Crystal & Space group & Theory & Interband ε2 (0.5 eV) \\
\hline
Al$_2$MoNi & No. 225 & ML-DFT-r2SCAN & 34.6 \\
ScTb$_2$V$_5$ & No. 123 & ML-DFT-r2SCAN & 43.5 \\
LaMg & Cmcm & ML-DFT-r2SCAN & 53 \\
Nb5As3 & I4/mcm & ML-DFT-r2SCAN & 93 \\
Al$_4$EuPt$_6$V & No. 139 & ML-DFT-r2SCAN & 79 \\
Ir$_3$NiSn$_4$Sr$_2$ & No. 115 & ML-DFT-r2SCAN & 81 \\
Sc2Zn8InGaPt18 & P4/mmm & ML-DFT-r2SCAN & 63 \\
Al$_4$AsBa$_4$BiPt$_8$ & No. 166 & ML-DFT-r2SCAN & 53 \\
Co$_2$ScZn$_2$ & No. 59 & ML-DFT-r2SCAN & 55 \\
Ga$_2$HfNp$_2$Si$_4$Y & No. 38 & ML-DFT-r2SCAN & 51 \\
Y6Co19Ni4B5 & P21/m & ML-DFT-r2SCAN & 87 \\
Ga$_4$IrMg & No. 63 & ML-DFT-r2SCAN & 69 \\
MgMnZn$_6$ & No. 25 & ML-DFT-r2SCAN & 87 \\
Ni$_3$PdPt$_4$Y$_2$ & No. 115 & ML-DFT-r2SCAN & 82 \\
MnAg2Al6 & P-62m & ML-DFT-r2SCAN & 95 \\
AgIn$_4$LaNiP & No. 160 & ML-DFT-r2SCAN & 49 \\
GaNi$_4$Pt$_3$ & No. 123 & ML-DFT-r2SCAN & 99 \\
Nb$_5$P$_8$Sc$_3$ & No. 166 & ML-DFT-r2SCAN & 65 \\
AuCo$_2$Ir$_2$Sb$_{10}$ & No. 123 & ML-DFT-r2SCAN & 27.9 \\
Ag$_8$Mn$_4$Sr & No. 139 & ML-DFT-r2SCAN & 88 \\
CoTi$_2$Zn & No. 123 & ML-DFT-r2SCAN & 42.9 \\
Cu$_3$MgNa$_2$Si$_4$ & No. 139 & ML-DFT-r2SCAN & 51 \\
CoHf$_2$V & No. 123 & ML-DFT-r2SCAN & 48 \\
MoNb$_4$Rh & No. 123 & ML-DFT-r2SCAN & 104 \\
La36Nb2Co19Sb3P3 & R3m & ML-DFT-r2SCAN & 61 \\
Al$_3$Ce$_3$CuIrNi & No. 174 & ML-DFT-r2SCAN & 63 \\
In3Ga9MoPd12W & R3 & ML-DFT-r2SCAN & 79 \\
H$_2$PdZr$_2$ & No. 12 & ML-DFT-r2SCAN & 58 \\
Y4Ga3Pd3Pt2 & Pmm2 & ML-DFT-r2SCAN & 73 \\
EuIrK$_2$O$_6$ & No. 225 & ML-DFT-r2SCAN & 10.2 \\
V3FeCo2 & P4/mmm & ML-DFT-r2SCAN & 62 \\
MoTiZr$_3$ & No. 221 & ML-DFT-r2SCAN & 92 \\